# Approximate values from a learned model for real and hypothetical materials (not first-principles results)

With ML-r²SCAN, we obtain for the lanthanum aluminum silicide La3Al2Si3 [No. 63] a formation enthalpy of -0.66 eV/atom.
With ML-r²SCAN, we obtain for MgSc4Pa3Zn3Ag8F43 [P21/c] a formation enthalpy of -3.13 eV/atom.